Machine-learning estimates, not calculations

According to estimated r²SCAN+rVV10, ScGe2 (010)/YRh2 (111) has an ideal work of separation (W_sep) of 3.5 J/m^2.
According to estimated r²SCAN+rVV10, Co2MnSi (110)/PrHg (100) has an ideal work of separation (W_sep) of 3.2 J/m^2.
According to estimated r²SCAN+rVV10, the Rh (001)/B-terminated Ta2B (001) (CuAl2 type) interface (remark: this method has passed no lab check, and failed one on pairs that react) has a separation work of 5.6 J/m^2.
According to estimated r²SCAN+rVV10, NiBr2 (0001)/RbLuS2 (10-14) has an ideal work of separation (W_sep) of 0.3 J/m^2.
At the estimated r²SCAN+rVV10 level, NdGa2 (0001)/FePt (100) shows an ideal work of separation (W_sep) of 4 J/m^2.
According to estimated r²SCAN+rVV10, Cmcm HfSi2(010) on Fm-3m CrN(100) (remark: this method failed a lab check: work of separation) has an ideal work of separation (W_sep) of 2.2 J/m^2.
According to estimated r²SCAN+rVV10, Li (110)/ZnSe (110) (remark: this method failed a lab check: work of separation) has an ideal work of separation (W_sep) of 1.2 J/m^2.
At the estimated r²SCAN+rVV10 level, HgF2 (111)/Lu2Sn2O7 (110) shows an ideal work of separation (W_sep) of 1.1 J/m^2.